Estimated by a model fitted to DFT

ML-r2SCAN run on wurtzite GaN, Sc(i)(+1) finished: diffusion barrier = 1.78 eV
estimated HSE06 run on wurtzite AlN, vacancy of N next to interstitial C finished: neutral complex dissociation energy = 3.65 eV
ML-HSE06 run on baddeleyite-type HfO2, complex of a P_O substitution and Sc substituting for Hf (remark: shallow levels aren't counted) finished: transition level above valence band (+2/0) = 2.73 eV
ML-estimated HSE06 run on CaF2 in Fm-3m, migration of interstitial Re, fluorite-type, charge 0 finished: migration barrier = 1.68 eV
ML-estimated HSE06 run on bulk 2H-MoS2, H_i interstitial beside an extra, interstitial F atom finished: binding energy associated with F_i(-1) + H_i(+1) → F_i–H_i(0) = 0.95 eV
surrogate HSE06 run on InGaZnO4 in P2/m, substitutional zirconium on the gallium sublattice beside a titanium atom occupying an indium site, an ordered alloy finished: association energy for Ti_In(+1) + Zr_Ga(+1) → Ti_In–Zr_Ga(+2) = -0.12 eV
surrogate HSE06 run on diamond cubic Si, Ga at a site normally held by Si and one N atom in an interstitial position on neighbouring sites finished: binding energy in the neutral charge state = 1.43 eV
ML-estimated HSE06 run on YF3 in Pnma, interstitial Br diffusion, orthorhombic, charge +1 finished: migration barrier = 0.98 eV
ML-estimated HSE06 run on beta-Ga2O3 in C2/m, single Sc atom replacing Ga as a nearest neighbour of interstitial Cr (remark: shallow levels aren't counted) finished: transition level above valence band (+3/+2) = 1.34 eV
estimated HSE06 run on alpha-quartz SiO2 in P3221, Ba at a Si site paired with interstitial H (remark: shallow levels aren't counted) finished: 0/-1 level, VBM-referenced = 2.31 eV
ML-estimated r2SCAN run on tetragonal SrTiO3, Cl_O with a neighbouring V_O with charge +1 finished: rate-limiting migration barrier = 2.08 eV
ML-estimated r2SCAN run on Sc2O3 in Ia-3, migration of interstitial Sb, bixbyite, charge -1 finished: migration barrier = 1.12 eV